# Predictions of a model fitted to DFT for materials that may not exist

Calculations on Rh2ZnBe in R3m with ML-DFT-r2SCAN yield an unscreened plasma energy of the conduction electrons of 7.0 eV.
With ML-DFT-r2SCAN, we obtain for Pd7AgP2 in P6_3cm an unscreened plasma energy of the conduction electrons of 3.4 eV.
With ML-DFT-r2SCAN, we obtain for Mn2CdAgSe5 in Fd-3m an unscreened plasma energy of the conduction electrons of 2.3 eV.
Calculations on Ta3Ti3V2Ge20Pd2 in C2/m with ML-DFT-r2SCAN yield an unscreened plasma energy of the conduction electrons of 2.7 eV.
With ML-r²SCAN+rVV10, we obtain for NaCl-type DySe an unscreened plasma energy of the conduction electrons of 6.8 eV.
Calculations on ScZrCo2 in P4/mmm with ML-DFT-r2SCAN yield an unscreened plasma energy of the conduction electrons of 4.9 eV.
With ML-DFT-r2SCAN, we obtain for Zr3AuSi2ZnAl2 in Amm2 an unscreened plasma energy of the conduction electrons of 2.8 eV.
With ML-DFT-r2SCAN, we obtain for Zr2Co3Al5 in Cmc2_1 an unscreened plasma energy of the conduction electrons of 2.7 eV.
With ML-DFT-r2SCAN, we obtain for Ba3Au2Sn2 in C2/m an unscreened plasma energy of the conduction electrons of 2.5 eV.
With ML-DFT-r2SCAN, we obtain for AgZn4Al in F-43m an unscreened plasma energy of the conduction electrons of 6.5 eV.
Calculations on V5Ta2 in C2/m with ML-DFT-r2SCAN yield an unscreened plasma energy of the conduction electrons of 4.9 eV.
With ML-DFT-r2SCAN, we obtain for Y4NiCu3 in Pmm2 an unscreened plasma energy of the conduction electrons of 3.6 eV.
With ML-DFT-r2SCAN, we obtain for Cr4Ni15Zn in P4/mmm an unscreened plasma energy of the conduction electrons of 3.2 eV.
With ML-DFT-r2SCAN, we obtain for InTi7N8 in Fm-3m an unscreened plasma energy of the conduction electrons of 5.2 eV.
Calculations on BaLa6Cu5Si2Ni51 in P-3m1 with ML-DFT-r2SCAN yield an unscreened plasma energy of the conduction electrons of 2.6 eV.
With ML-r²SCAN+rVV10, we obtain for CsHf6Te2 in Cmce an unscreened plasma energy of the conduction electrons of 2.3 eV.